ML estimates for materials that may not exist (not calculations):

formula; symmetry; theory; remark; top zone-centre optical mode [1/cm]
TaNb3Rh4O16; I-4m2; ML-r²SCAN; without LO-TO splitting; 825
Br4 Nb1 O1; C2/m; ML-r²SCAN+rVV10; without LO-TO splitting; 638
Na1 Sc5 Se8; F-43m; ML-r²SCAN+rVV10; without LO-TO splitting; 298
Ge2 O7 Sn2; P-1; ML-r²SCANh; without LO-TO splitting; 916
Ta4Pd3Pt9; I4/mmm; ML-r²SCAN; without LO-TO splitting; 210
Be2 Bi1 Cr3 Se8; R-3m; ML-r²SCAN; without LO-TO splitting; 440
ordered Ba0.5Ca0.5SnAs2; C2/c; ML-r²SCAN; without LO-TO splitting; 248
Cs1 Cu1 O1; I4_1/amd; ML-r²SCAN; without LO-TO splitting; 616
C8H7NO2; P2_1; ML-r²SCAN+rVV10; without LO-TO splitting; 3291
Heusler Co2VSn; -; ML-r²SCAN; without LO-TO splitting; 228
Ag2 Br6 Tc1; R-3; ML-r²SCAN+rVV10; without LO-TO splitting; 236
O5 S2 Y2 Zr2; I4/mmm; ML-r²SCAN; without LO-TO splitting; 848